Estimated by a model fitted to DFT

| Compound | Space group | Case | Theory | Remark | Result |
|---|---|---|---|---|---|
| bixbyite Sc₂O₃ | - | Li_Sc-Nb_Sc | estimated HSE06 | - | complex binding energy (positive means attraction) for EF = Ev + Eg/2 1.3 eV |
| ceria (CeO2) | Fm-3m | Fe on Ce's site next to interstitial F | ML-predicted HSE06 | - | complex binding energy (positive means attraction) for Fe_Ce⁰ + Fᵢ⁻ -> (Fe_Ce-Fᵢ)⁻ 0.66 eV |
| cubic CdTe | - | P_Te-Niᵢ | ML-estimated HSE06 | - | complex binding energy (positive means attraction) for neutral defects 1.18 eV |
| zincblende ZnTe | - | cadmium interstitial migration, charge state 0 | ML-r2SCAN | - | migration barrier 0.65 eV |
| monoclinic HfO2 | P21/c | Be on Hf's site next to Sc on Hf's site | ML-estimated HSE06 | - | complex binding energy (positive means attraction) for Be_Hf⁺ + Sc_Hf⁰ -> (Be_Hf-Sc_Hf)⁺ 1.01 eV |
| monoclinic ZrO₂ | - | oxygen-vacancy-assisted migration of oxygen-site tellurium, charge state 0 | ML-estimated r2SCAN | - | migration barrier 2.98 eV |
| α-quartz SiO₂ | P3₂21 | P_Si-Te_O | ML-estimated HSE06 | - | complex binding energy (positive means attraction) for P_Si⁻ + Te_O⁰ -> (P_Si-Te_O)⁻ 1.9 eV |
| ordered zincblende In₀.₅Ga₀.₅As | - | tungsten interstitial migration, charge state 0 | ML-r2SCAN | - | migration barrier 0.91 eV |
| zincblende InP | - | Ga_P-Ge_In | estimated HSE06 | - | complex binding energy (positive means attraction) for n-type limit, EF = Ec 1.08 eV |
| α-Al₂O₃ | R-3c | Zn_Al-Beᵢ | ML-estimated HSE06 | shallow levels aren't counted | charge-state transition level (+/-) under the CBM 1.74 eV |
| 3C-SiC | - | Cl_C-Hᵢ | ML-HSE06 | - | complex binding energy (positive means attraction) for Cl_C⁺ + Hᵢ⁻ -> (Cl_C-Hᵢ)⁰ 1.48 eV |
| c-BN | - | Mg_B-Va_N | ML-HSE06 | shallow levels aren't counted | charge-state transition level (+/0) referenced to the VBM 1.4 eV |
| zircon (ZrSiO₄) | - | Lu_Zr-Naᵢ | surrogate HSE06 | shallow levels aren't counted | charge-state transition level (0/2-) referenced to the VBM 6.2 eV |
| monoclinic ordered Hf₀.₅Zr₀.₅O₂ | Pc | Ag_Hf-Mg_Zr, ordered alloy structure | surrogate HSE06 | shallow levels aren't counted | charge-state transition level (+/0) referenced to the VBM 0.59 eV |
| wurtzite GaN | P6₃mc | Cl_N-Gaᵢ | estimated HSE06 | - | complex binding energy (positive means attraction) for n-type limit, EF = Ec 0.68 eV |
| bcc Ta | - | tantalum-vacancy-assisted migration of tantalum-site oxygen | surrogate r2SCAN | - | migration barrier 0.98 eV |